amorphous Si0.6Hf0.4O1.71N0.19 on GaN by ML-r2SCAN with hybrid band edges (remark: a learned potential made the glass; this method failed a lab check) => conduction-edge offset (Si₀.₆Hf₀.₄O₁.₇₁N₀.₁₉ relative to GaN) 2.93 eV
SiGe/amorphous La₀.₉Zr₀.₁O₀.₉₄N₀.₄ interface by ML-r2SCAN with hybrid band edges (remark: a learned potential made the glass; this method failed a lab check) => conduction-edge offset (La₀.₉Zr₀.₁O₀.₉₄N₀.₄ relative to SiGe) 1.15 eV
amorphous Al0.6Nb0.4O1.9 on Si by ML-r2SCAN with hybrid band edges, after melting in r2SCAN (remark: this method failed a lab check) => conduction-edge offset (Al₀.₆Nb₀.₄O₁.₉ relative to Si) 0.55 eV
amorphous Ta0.6Ti0.4O2.3 on Si by ML-r2SCAN with hybrid band edges (remark: a learned potential made the glass; this method failed a lab check) => conduction-edge offset (Ta₀.₆Ti₀.₄O₂.₃ relative to Si) 0.39 eV
silicon/amorphous Si₀.₉Zn₀.₁O₁.₉ interface by ML-r2SCAN with hybrid band edges (remark: a learned potential made the glass; this method failed a lab check) => conduction-edge offset (Si₀.₉Zn₀.₁O₁.₉ relative to Si) 2.58 eV
4H-SiC/amorphous Y₀.₆Zr₀.₄O₁.₂₄N₀.₃₁ interface by ML-r2SCAN with hybrid band edges (remark: a learned potential made the glass; this method failed a lab check) => conduction-edge offset (Y₀.₆Zr₀.₄O₁.₂₄N₀.₃₁ relative to 4H-SiC) -0.04 eV
silicon/amorphous Al₀.₆Ta₀.₄O₁.₉ interface by ML-r2SCAN with hybrid band edges (remark: a learned potential made the glass; this method failed a lab check) => conduction-edge offset (Al₀.₆Ta₀.₄O₁.₉ relative to Si) 1.02 eV
4H-SiC/amorphous GeMgO₃ interface by ML-r2SCAN with hybrid band edges (remark: a learned potential made the glass; this method failed a lab check) => conduction-edge offset (GeMgO₃ relative to 4H-SiC) 0.06 eV
gallium nitride/amorphous Tm₀.₉Sn₀.₁O₀.₉₄N₀.₄ interface by ML-r2SCAN with hybrid band edges (remark: a learned potential made the glass; this method failed a lab check; 4f levels left out) => conduction-edge offset (Tm₀.₉Sn₀.₁O₀.₉₄N₀.₄ relative to GaN) 0.52 eV
1L-WS₂/amorphous Nb₀.₇Hf₀.₃O₂.₃₅ interface by ML-r2SCAN with hybrid band edges (remark: a learned potential made the glass; this method failed a lab check) => conduction-edge offset (Nb₀.₇Hf₀.₃O₂.₃₅ relative to WS₂) 0.24 eV
InGaSb₂/amorphous Sc₀.₉Nb₀.₁O₁.₆ interface by ML-r2SCAN with hybrid band edges (remark: a learned potential made the glass; this method failed a lab check) => conduction-edge offset (Sc₀.₉Nb₀.₁O₁.₆ relative to InGaSb₂) 2.60 eV
1L-WS₂/amorphous Ca₀.₈Al₀.₂O₁.₁ interface by ML-r2SCAN with hybrid band edges (remark: a learned potential made the glass; this method failed a lab check) => conduction-edge offset (Ca₀.₈Al₀.₂O₁.₁ relative to WS₂) 3.03 eV
amorphous Al0.8Sc0.2O1.29N0.14 on 4H-SiC by ML-r2SCAN with hybrid band edges (remark: a learned potential made the glass; this method failed a lab check) => conduction-edge offset (Al₀.₈Sc₀.₂O₁.₂₉N₀.₁₄ relative to 4H-SiC) 1.02 eV
1L-MoTe₂/amorphous Sr₀.₈Al₀.₂O₁.₁ interface by ML-r2SCAN with hybrid band edges (remark: a learned potential made the glass; this method failed a lab check) => conduction-edge offset (Sr₀.₈Al₀.₂O₁.₁ relative to MoTe₂) 2.78 eV
4H-SiC/amorphous Al₀.₈Sr₀.₂O₁.₀₂N₀.₂₅ interface by ML-r2SCAN with hybrid band edges (remark: a learned potential made the glass; this method failed a lab check) => conduction-edge offset (Al₀.₈Sr₀.₂O₁.₀₂N₀.₂₅ relative to 4H-SiC) 0.64 eV
amorphous Al0.8Y0.2O1.29N0.14 on GaN by ML-r2SCAN with hybrid band edges (remark: a learned potential made the glass; this method failed a lab check) => conduction-edge offset (Al₀.₈Y₀.₂O₁.₂₉N₀.₁₄ relative to GaN) 2.09 eV